Calculated results with some random noise added

| Compound | Symmetry | System | Method | Remark | Result |
|---|---|---|---|---|---|
| HfSiO4 | - | Pt on interstitial sites with charge 0, zircon-type | approximate HSE06 | - | migration energy (along [0 0 1]) 0.81 eV |
| LaAlO3 | - | Ca on interstitial sites with charge +2, rhombohedral | approximate HSE06 | - | diffusion barrier (along [1 2 -1]) 1.48 eV |
| BN | P63/mmc | Cu migration by the interstitial mechanism, hexagonal, charge +1 | approximate HSE06 | The lowest form's or the saddle's largest moves, in the smaller cell and then in HSE06, add up to over 0.8 Å, so HSE06's value is less sure | hopping barrier for long-range diffusion (within the (0 0 1) plane) 0.35 eV |
| Si3N4 | P63/m | Br migration by the interstitial mechanism, β-phase, charge -1 | approximate r2SCAN | - | diffusion barrier (along [0 0 1]) 0.2 eV |
| SiC | F-43m | vacancy-mediated Sn diffusion, 3C, on Si's site, paired with a vacancy of Si, charge +1, unpaired electrons: 1 | approximate HSE06 | - | migration barrier (in all three dimensions) 8.16 eV |
| Ga2O3 | C2/m | migration of interstitial Cl, β-phase, charge -1 | approximate r2SCAN | - | energy barrier for diffusion (excluding formation) (along [0 1 0]) 0.57 eV |
| fcc Ag | - | N(i) | approximate r2SCAN | - | rate-limiting migration barrier (in all three dimensions) 0.99 eV |
| silicon | - | As(i) [+1] | approximate r2SCAN | In r2SCAN a form with the displaced host atom further from the guest, or the host further rearranged, lies up to 0.1 eV below the lowest compact form | diffusion barrier (in all three dimensions) 0.3 eV |
| zinc-blende GaP | - | diffusing Au interstitials [+1] | approximate HSE06 | - | hopping barrier for long-range diffusion (in all three dimensions) 0.57 eV |
| Y2O3 | Ia-3 | Ge on Y moving with a neighbouring V_Y with charge -2, bixbyite | approximate r2SCAN | - | migration barrier (in all three dimensions) 2.61 eV |
| TiO2 | P42/mnm | migration of interstitial Mg, rutile, charge +2 | approximate HSE06 | - | energy barrier for diffusion (excluding formation) (along [0 0 1]) 0.02 eV |
| ZnSe | F-43m | +1 state of H(i), zinc-blende | approximate r2SCAN | - | kinetic barrier to long-range diffusion (in all three dimensions) 0.09 eV |
| HfZrO4 | - | +2 state of Ti_int, ordered ferroelectric, unpaired electrons: 2 | approximate r2SCAN | r2SCAN's barrier changed by +0.37 eV from the smaller supercell to the larger, so it may not be converged in the cell's size; If the spin changes on the way, to 0 unpaired electrons, the barrier in r2SCAN could be as low as 2.49 eV; If the spin changes on the way, to 0 unpaired electrons, the barrier in HSE06 could be as low as 2.69 eV | migration barrier (along [1 0 0]) 2.22 eV |
| WSe2 | P63/mmc | mobile interstitial Ni in the 0 charge state, bulk 2H | approximate r2SCAN | - | migration barrier (within the (0 0 1) plane) 1.03 eV |
| ZnO | P63mc | mobile interstitial Zr in charge state +4, wurtzite | approximate r2SCAN | In r2SCAN another form that isn't compact lies up to 0.4 eV below the one that the barrier counts from | migration barrier (within the (0 0 1) plane) 1.58 eV |
| GaAs | F-43m | H in interstitial configuration [+1], zinc-blende | approximate r2SCAN | - | migration barrier (in all three dimensions) 0.52 eV |
| InP | - | Ni interstitial [+1], zinc-blende, unpaired electrons: 1 | approximate r2SCAN | - | migration barrier (in all three dimensions) 0.59 eV |
| Al | Fm-3m | Ag_Al-V_Al pair, fcc | approximate r2SCAN | - | migration energy (in all three dimensions) 0.95 eV |
| bulk 2H-MoS2 | - | La atom at an interstitial site in charge state +3 | approximate r2SCAN | r2SCAN's barrier changed by -0.38 eV from the smaller supercell to the larger, so it may not be converged in the cell's size | hopping barrier for long-range diffusion (within the (0 0 1) plane) 1.19 eV |
| orthorhombic Si2N2O | - | vacancy-assisted C on N sites (with V_N) in the 0 charge state | approximate r2SCAN | - | diffusion barrier (along [0 0 1]) 5.46 eV |
| HfO2 | - | N_O-V_O pair in charge state -1, polar orthorhombic | approximate HSE06 | The program warned of excitonic_instability at the lowest form or on the highest hop, so an electronic state may not be the lowest; At the highest saddle the closed shell isn't the lowest electronic state; If the spin changes on the way, to 2 unpaired electrons, the barrier in HSE06 could be as low as 3.03 eV | activation energy for migration (along [0 0 1]) 3.38 eV |
| YOF | R-3m | interstitially diffusing W with charge +2, rhombohedral | approximate r2SCAN | In r2SCAN the search met a form with two or more host atoms on other elements' sites, 3.1 eV under the path's top | rate-limiting migration barrier (within the (0 0 1) plane) 4.58 eV |
| zinc-blende AlAs | - | diffusing Ga interstitials carrying total charge +1 | approximate r2SCAN | - | migration barrier (in all three dimensions) 0.84 eV |
| Ge | Fd-3m | Si(i)(0), diamond-cubic | approximate HSE06 | - | migration barrier (in all three dimensions) 0.69 eV |
| GaSb | - | +1 state of Na on interstitial sites, zinc-blende | approximate r2SCAN | - | energy barrier for diffusion (excluding formation) (in all three dimensions) 0.66 eV |
| SrTiO3 | - | C in interstitial configuration carrying total charge +4, tetragonal | approximate r2SCAN | - | diffusion barrier (in all three dimensions) 1.9 eV |
| rutile SnO2 | - | interstitial vanadium diffusion, +3 charge state, unpaired electrons: 2 | approximate r²SCAN | - | migration barrier (along [0 0 1]) 0.64 eV |
| In2O3 | Ia-3 | Ge(In) diffusing via V(In) with charge -2, bixbyite | approximate r2SCAN | - | migration energy (in all three dimensions) 2.24 eV |
| YF3 | Pnma | -3 state of the interstitial N atom, orthorhombic | approximate r2SCAN | r2SCAN's barrier changed by +0.31 eV from the smaller supercell to the larger, so it may not be converged in the cell's size | migration energy (along [0 0 1]) 1.37 eV |
| zircon, ZrSiO4 | - | diffusing Na interstitials carrying total charge +1 | approximate r2SCAN | - | activation energy for migration (along [0 0 1]) 0.29 eV |
| α-Al2O3 | - | interstitial P atom carrying total charge +5 | approximate HSE06 | r2SCAN's barrier changed by +0.91 eV from the smaller supercell to the larger, so it may not be converged in the cell's size | hopping barrier for long-range diffusion (in all three dimensions) 4.02 eV |
| ZnS | F-43m | migration of interstitial Li, zinc-blende, charge +1 | approximate HSE06 | - | rate-limiting migration barrier (in all three dimensions) 0.58 eV |